{"formula": "monolayer Sb2Te3 on VSe2", "xc": "ML-r2SCAN+rVV10 with HSE06 band edges", "remark": "this method failed a lab check", "n-type Schottky barrier height [eV]": 0.4}
{"formula": "Td-WTe2/ML PbI2 junction", "xc": "ML-r2SCAN+rVV10 with HSE06 band edges", "remark": "this method failed a lab check", "n-type Schottky barrier height [eV]": 0.4}
{"formula": "1T-TaSe2/ML GeS junction", "xc": "ML-r2SCAN+rVV10 with HSE06 band edges", "remark": "this method failed a lab check", "n-type Schottky barrier height [eV]": 1.8}
{"formula": "RuO2(110)/ML MoSe2 junction", "xc": "ML-r2SCAN+rVV10 with HSE06 band edges", "remark": "this method failed a lab check", "n-type Schottky barrier height [eV]": 1.4}
{"formula": "Td-WTe2/ML h-BN junction", "xc": "ML-r2SCAN+rVV10 with HSE06 band edges", "remark": "this method failed a lab check", "n-type Schottky barrier height [eV]": 3.5}
{"formula": "monolayer GeSe on TiTe2", "xc": "ML-r2SCAN+rVV10 with HSE06 band edges", "remark": "this method failed a lab check", "n-type Schottky barrier height [eV]": 1.6}
{"formula": "monolayer PtSe2 on TiN(110)", "xc": "ML-r2SCAN+rVV10 with HSE06 band edges", "remark": "this method failed a lab check", "n-type Schottky barrier height [eV]": 0.8}
{"formula": "Ir(111)/ML ZrS2 junction", "xc": "ML-r2SCAN+rVV10 with HSE06 band edges", "remark": "this method failed a lab check", "n-type Schottky barrier height [eV]": 0.7}
{"formula": "monolayer BiOBr on Tl(0001)", "xc": "ML-r2SCAN+rVV10 with HSE06 band edges", "remark": "this method failed a lab check", "n-type Schottky barrier height [eV]": -0.5}
{"formula": "Zr(10-10)/ML antimonene junction", "xc": "ML-r2SCAN+rVV10 with HSE06 band edges", "remark": "this method failed a lab check", "n-type Schottky barrier height [eV]": 1.2}
{"formula": "Pd(111)/ML arsenene junction", "xc": "ML-r2SCAN+rVV10 with HSE06 band edges", "remark": "this method failed a lab check", "n-type Schottky barrier height [eV]": 1.0}
{"formula": "AuIn2(111)/ML ZrS3 junction", "xc": "ML-r2SCAN+rVV10 with HSE06 band edges", "remark": "this method failed a lab check", "n-type Schottky barrier height [eV]": 0.1}
{"formula": "Pt3Sn(111)/ML ZrS3 junction", "xc": "ML-r2SCAN+rVV10 with HSE06 band edges", "remark": "this method failed a lab check", "n-type Schottky barrier height [eV]": 0.2}
{"formula": "IrO2(110)/ML BiOI junction", "xc": "ML-r2SCAN+rVV10 with HSE06 band edges", "remark": "this method failed a lab check", "n-type Schottky barrier height [eV]": 0.0}
{"formula": "VN(100)/ML GaTe junction", "xc": "ML-r2SCAN+rVV10 with HSE06 band edges", "remark": "this method failed a lab check", "n-type Schottky barrier height [eV]": 0.4}
{"formula": "Mg(10-10)/ML HfS2 junction", "xc": "ML-r2SCAN+rVV10 with HSE06 band edges", "remark": "this method failed a lab check", "n-type Schottky barrier height [eV]": 0.2}